# Machine-learning estimates for known or invented materials (not calculations)

Formula; Symmetry; Case; Method; Remark; Result
a-Ta0.9Y0.1O2.4; -; -; ML-r2SCAN with HSE06's shift; "a learned potential made the glass; this method failed a lab check"; estimated Tauc gap 4.7 eV
tetragonal BiAlO3; P4mm; -; ML-HSE; -; electronic permittivity 4.9
triclinic HgZnAs4; P1; (201) surface, from the bulk band edges; ML-HSE; -; ionization energy 5.2 eV
cubic CdF2 (111)/tetragonal PtS (100); -; -; ML-r2SCAN+rVV10 with HSE06 band edges; -; valence offset (film less substrate) -4.2 eV
trigonal SrNb7Zn8BPt10; P-3m1; -; ML-GGA-PBEsol; -; bulk modulus 166 GPa
a-Si0.68Y0.32O1.84; -; -; ML-HSE; a learned potential made the glass; estimated gap with tail states 5.8 eV
film of Zr5Ge3 on H-terminated diamond (100); -; -; ML-r2SCAN with HSE06 band edges; this method failed a lab check; electron barrier 4.7 eV
tetragonal Sr2CuO2(GeO3); I4/m; -; ML-HSE; -; estimated band gap 3.3 eV
triclinic Co2MnV3(PO4)6; P1; -; ML-r2SCAN+U; -; estimated band gap 0.4 eV
orthorhombic Zn2WF7; Pmn21; (010) surface; ML-r2SCAN+U; -; ionization energy 6.2 eV
NaSbO(O2); C2/m; -; ML-r²SCAN; -; static dielectric constant 8
film of Pd2As on GaN (10-10); -; -; ML-r2SCAN with HSE06 band edges; this method failed a lab check; electron barrier 1.4 eV